Rough figures, taken from calculations and perturbed at random.

Method: approximate r2SCAN meta-GGA; property: lowest energy found relative to the nearest pair (charge +1, 3.08 Å apart); structure: S<sub>N</sub>–Y<sub>Al</sub> in w-aluminum nitride; value: about -0.84 eV.
We report the approximate HSE06 hybrid DFT binding energy (positive if they attract) (Mg_Al(-1) + v_Al(-1) → Mg_Al–v_Al(-2)) for Mg<sub>Al</sub>–V<sub>Al</sub> in alpha-alumina (remark: Mg_Al–v_Al can rearrange into a lower defect; v_Al can rearrange into a lower defect) as -0.22 eV.
When B for Si in plane 5 (site 1, with 4 Si as neighbours) at a contact of amorphous Ti0.50Si0.50 on Si, sample 23 is treated with approximate HSE06 + SOC, the shift of the electron barrier is about 1.12 eV.
If approximate r2SCAN meta-GGA is used for Ti<sub>i</sub> migration in monoclinic hafnium oxide (doubly positive) (remark: If the spin changes on the way, to 2 unpaired electrons, the barrier in r2SCAN could be as low as 2.66 eV; If the spin changes on the way, to 2 unpaired electrons, the barrier in HSE06 could be as low as 2.61 eV), the resulting migration barrier (along [1 0 1]) is 2.77 eV.
Modelling C<sub>O</sub>–H<sub>i</sub> in β-gallium oxide (C2/m, monoclinic) with approximate HSE06 hybrid DFT, one finds that the binding energy (positive if they attract) (between neutral defects) is about 1.5 eV.
The entry for Hf<sub>La</sub>–Si<sub>La</sub> in hexagonal lanthanum oxide (remark: the host may rearrange around Hf_La–Si_La(+4); the host may rearrange around Hf_La–Si_La(+5)) records the approximate HSE06 hybrid DFT transition level above valence band (+5/+4) as 0.3 eV.
The short answer is that the approximate HSE06 hybrid DFT metastable transition level above valence band (+3/+2) for C<sub>N</sub>–Hf<sub>Al</sub> in wurtzite aluminum nitride is about 0.43 eV.
Evaluating the segregation energy at the deepest site for Au-doped hcp-Co at 650 K with approximate r2SCAN meta-GGA gives -0.26 eV.
The predicted binding energy (positive if they attract) (between neutral defects) for Hf<sub>Al</sub>–Y<sub>Al</sub> in alpha-alumina (R-3c, rhombohedral), using approximate HSE06 hybrid DFT, is 0.39 eV.
At the approximate r2SCAN meta-GGA level, the top of the highest hop in which the guest moves for Mo-vacancy-assisted migration of Mo-site Sn in bcc molybdenum is about 0.8 eV.
Next is Ga<sub>Mg</sub>–Ti<sub>Mg</sub> in rock salt magnesium oxide, where approximate PBE0 puts the binding energy (positive if they attract) (Ga_Mg(+1) + Ti_Mg(+2) → Ga_Mg–Ti_Mg(+3)) at -0.98 eV.
In approximate r2SCAN+rVV10 with HSE06 band edges, the hole barrier from the lower sheet into the upper associated with HfSeS/GeSe bilayer (remark: this method failed a lab check: barrier for holes) is 1.2 eV.
